Surrogate-model predictions

With ML-predicted HSE06, we obtain for a Na_i-Ag_In pair in CuAu-type InGaAs2 (long-range-ordered alloy) an association energy for Fermi level at the conduction band minimum (positive means attraction) of 0.77 eV.
With ML-HSE06, we obtain for O on N's site next to interstitial Li in beta-Si3N4 (P63/m) an association energy for O_N• + Li_i• -> (O_N-Li_i)•• (positive means attraction) of -0.89 eV.
Calculations on Y on Zr's site next to interstitial Cr in monoclinic ZrO2 (P21/c) with surrogate HSE06 yield an association energy for Y_Zr′ + Cr_i′ -> (Y_Zr-Cr_i)′′ (positive means attraction) of 0.02 eV.
Calculations on a Ni_i-V_Ge pair in zinc-blende SiGe (long-range-ordered alloy) with ML-estimated HSE06 yield an association energy for V_Ge′′ + Ni_i× -> (V_Ge-Ni_i)′′ (positive means attraction) of 1.85 eV.
With ML-estimated HSE06, we obtain for a F_i-Hf_Si pair in 4H-SiC (No. 186) an association energy for Hf_Si× + F_i• -> (Hf_Si-F_i)• (positive means attraction) of 0.94 eV.
Calculations on Cu on B's site next to In on B's site in cubic BAs (F-43m) with ML-estimated HSE06 yield an association energy for Cu_B• + In_B× -> (Cu_B-In_B)• (positive means attraction) of 0.22 eV.
With estimated HSE06, we obtain for a Zn_Ge-Ba_Ge pair in tetragonal GeO2 an association energy for Ba_Ge• + Zn_Ge× -> (Ba_Ge-Zn_Ge)• (positive means attraction) of 1.72 eV.
Calculations on a Se_O-La_Sc pair in cubic Sc2O3 with estimated HSE06 yield an association energy for neutral pair from neutral constituents (positive means attraction) of 0.2 eV.
Calculations on a S_O-Cu_Si pair in α-quartz SiO2 with ML-HSE06 yield an association energy for neutral pair from neutral constituents (positive means attraction) of 4.39 eV.
Calculations on a Cl_i-C_Ga pair in wurtzite GaN (No. 186) with ML-estimated HSE06 yield an association energy for C_Ga• + Cl_i• -> (C_Ga-Cl_i)•• (positive means attraction) of 1.28 eV.
With estimated HSE06, we obtain for a Sb_Ce-N_O pair in cubic CeO2 an association energy for N_O•• + Sb_Ce• -> (N_O-Sb_Ce)••• (positive means attraction) of 0.55 eV.
With ML-HSE06, we obtain for an O_F-In_Ca pair in Ca1 F2 (No. 225) an association energy for In_Ca• + O_F• -> (In_Ca-O_F)•• (positive means attraction) of -0.31 eV.
With estimated HSE06, we obtain for a Mo_Si-F_O pair in sinoite (Si2N2O) an association energy for F_O′ + Mo_Si′′ -> (F_O-Mo_Si)′′′ (positive means attraction) of 0.28 eV.
With ML-HSE06, we obtain for a Li_i-Cl_O pair in wurtzite BeO an association energy for Cl_O• + Li_i• -> (Cl_O-Li_i)•• (positive means attraction) of -0.63 eV.
Calculations on a H_i-V_As pair in zinc-blende AlAs with surrogate HSE06 yield an association energy for Fermi level at the conduction band minimum (positive means attraction) of 0.9 eV.
Calculations on a Cl_i-S_N pair in wurtzite AlN (No. 186) with ML-HSE06 yield an association energy for neutral pair from neutral constituents (positive means attraction) of 2.84 eV.